Properties predicted by machine learning:

Calculations on a (10-11) slab of rhombohedral LaRuCd3 (No. 166) with ML-RPBE yield an adsorption energy of OH by RPBE of -0.83 eV.
With ML-r2SCAN+rVV10, we obtain for monoclinic Mg2ZnSe2S (No. 9) a mean electron mass of 0.219 m_e.
Calculations on orthorhombic UTeAs (No. 62) with ML-DFT-HSE06 yield an estimated band gap of 0.00 eV.
With ML-r2SCAN+rVV10 with HSE06 band edges, we obtain for B2 TbMg(110) deposited on orthorhombic Si2N2O(100) (remark: this method failed a lab check; 4f levels left out) an electron barrier of 3.13 eV.